Estimates, from a fitted model

ML-estimated bandgap [eV]
LiAl₀.₄Te₁.₆O₆ is 3.60
Y2Zn0.94Pt0.06SO6 is 3.88
Sm₀.₆Bi₁.₄S₃ is 1.01
ZrZnLi₂Te₄ is 1.09
Ca₂Fe₀.₉₄Ti₀.₀₆ScO₅ is 2.29
CoB₂S₄ is 2.01
Er3Fe5O12 is 1.90
cubic Cu₃NbS₃.₇₄Se₀.₂₆ [P4̄3m] is 2.51
RbTi0.4Mo1.6O6 is 2.98
orthorhombic KCeCdTe₃ [Cmcm] is 1.77
PbTl₄S₃ is 0.85
In₄Rb₂Se₇ is 2.02
PbI₀.₈F₁.₂ is 3.09
Li2HgSnTe4 is 0.69
InFe2SbTe5 is 0.40
GaP0.6Sb0.4 is 1.51
La3SiNaSe7 is 2.38
CsLaTe2 is 2.63
Rb₃SbSe₄ is 2.13
Lu0.2Tb0.8PO4 is 8.02
HoCr₀.₂₃Fe₀.₇₇O₃ is 1.96
K₃B₅.₈₂N₀.₁₈ClO₁₀ is 6.44
Tb₀.₈Dy₀.₂Cu₃Te₃ is 0.39
Li3Sr0.94Ca0.06MnN3 is 1.13
Ru₀.₈Ir₀.₂AsS is 1.07
hexagonal GaNiNd₃Te₇ [P6₃] is 0.51
Sm4Se2.91S0.09O4 is 1.90
Ba0.95Sr0.05TaNO2 is 1.90
Sr₂Zn₀.₀₄Mg₀.₉₆WO₆ is 3.63
orthorhombic NiTa₂S₄O [Cmcm] is 0.55
La₂CrI₂O₁₁ is 2.98
Sb₁.₄Ga₀.₆FeSe₄ is 0.79